Machine-learning estimates, not calculations

When I4/mmm Ba4As2O(001) with a P63/mmc Ti2AlC(0001) overlayer is calculated with ML-r2SCAN+rVV10 (remark: this method failed a lab check: work of separation), the work of separation is 1.56 J/m². We ran ML-r2SCAN+rVV10 on R-3m RbNdO2(0001) with a Cmcm SrSn(001) overlayer (remark: this method failed a lab check: work of separation) and found that its work of separation is 0.3 J/m². When scheelite-type CaMoO4(001) with a Cr(110) overlayer is calculated with ML-r2SCAN+rVV10 (remark: this method failed a lab check: a work of adhesion's change between two substrates), the work of separation is 1.86 J/m². When P-6m2 WC(10-11) with an Im-3m V(110) overlayer is calculated with ML-r2SCAN+rVV10, the work of separation is 5.41 J/m². We ran ML-r2SCAN+rVV10 on F-43m ZnS(110) with a Cmcm TiSi2(021) overlayer (remark: this method failed a lab check: work of separation) and found that its work of separation is 0.87 J/m². When Fd-3m ZrW2(100) with a Pm-3m Pd3Sn(100) overlayer is calculated with ML-r2SCAN+rVV10, the work of separation is 5.12 J/m². We ran ML-r2SCAN+rVV10 on Pm-3m LaPb3(100) on Fd-3m Si(100) (remark: this method failed a lab check: work of separation) and found that its work of separation is 1.66 J/m². We ran ML-r2SCAN+rVV10 on P63/mmc Mg(0001) with a R-3c LaCuO3(11-20) overlayer and found that its work of separation is 5.57 J/m². We ran ML-r2SCAN+rVV10 on I4/mmm Pa(110) on Pnma Ni3B(010) and found that its work of separation is 5.4 J/m². We ran ML-r2SCAN+rVV10 on Pnnm RuSb2(110) with a P63/mmc PdTe(10-11) overlayer (remark: this method failed a lab check: work of separation) and found that its work of separation is 1.15 J/m². When Fm-3m HgF2(110) with a R3c BiAlO3(11-20) overlayer is calculated with ML-r2SCAN+rVV10, the work of separation is 1.95 J/m². We ran ML-r2SCAN+rVV10 on C2221 Y3TaO7(100) with a Pnma ZrGe(010) overlayer (remark: this method failed a lab check: work of separation) and found that its work of separation is 2.01 J/m². We ran ML-r2SCAN+rVV10 on P-3m1 SnS2(0001) with a Fm-3m RbCl(100) overlayer and found that its work of separation is 0.22 J/m². When Fm-3m TaN(100) with an I4/mmm SrGa4(112) overlayer is calculated with ML-r2SCAN+rVV10, the work of separation is 1.57 J/m². When P42/mnm TiO2(110) with a P42/mnm MgH2(110) overlayer is calculated with ML-r2SCAN+rVV10, the work of separation is 1.61 J/m². When C2/m Pt3Si(11-1) with a P-62m Pd2Si(0001) overlayer is calculated with ML-r2SCAN+rVV10, the work of separation is 3.2 J/m².